BiN9 (P21/c)
functional: ML-r²SCAN
formation enthalpy: 0.26 eV atom⁻¹

amorphous In43Ge23Se34 (at.%)
functional: ML-r2SCAN with HSE06's shift
remark: a learned potential made the glass; this method failed a lab check
predicted Tauc bandgap E_g: 0.37 eV

PdLi2B (P4_2/mmc)
functional: ML-r²SCAN
bulk modulus B: 74 GPa

Ga2Al2B4Se3S9 (P1), temperature: 300
functional: ML-r²SCAN
κ_L (avg., isotopically pure, 300 K, r2SCAN-BTE): 10.7 W/mK

α-FeSi2 on GaN(10-10)
functional: ML-r²SCAN
γ_int: 1.71 J/m^2

Al2BaC2 (P-3m1), V_{Ba} center, in the growth that favours it most
functional: ML-r2SCAN with HSE06 band edges
remark: further charges may be stable
formation energy with the Fermi level at midgap: 2.29 eV

Mn3RuV4 (P4/mmm)
functional: ML-r²SCAN
bulk modulus B: 112 GPa

Cr14ZnMg16Si4(110) (P2/c)
functional: ML-RPBE
hydrogen adsorption energy calculated with the RPBE functional: -0.43 eV

RhGaSe3 (P2_1/m), V_{Se}^0 center, Se-rich
functional: ML-r²SCAN
defect formation enthalpy ΔH_f: 2.01 eV

Pd2GaNb3 (Pcca), (110) surface
functional: ML-r²SCAN
work function Φ: 4.21 eV

ScOF (Pnma)
functional: ML-r²SCAN
m_h: 2.02 m_e

Th3La2Ge5(0001) (R-3m)
functional: ML-RPBE
chlorine adsorption energy calculated with the RPBE functional: -2.23 eV

NaHf2N3 (Cmcm)
functional: ML-HSE
predicted E_gap: 1.86 eV

amorphous Ge64As9Se13S14 (at.%)
functional: ML-r2SCAN+rVV10
remark: a learned potential made the glass
formation energy: 0.02 eV atom⁻¹

SrSnO3/LaGa0.5In0.5O3 on SrTiO3(001)
functional: an ML model of a dielectric-dependent hybrid+SOC
remark: this method failed a lab check
valence band offset ΔE_v (positive if lower in LaGa0.5In0.5O3): -0.72 eV

Zn2CdMgS4 (I-42m)
functional: ML-TASK
predicted E_gap: 3.82 eV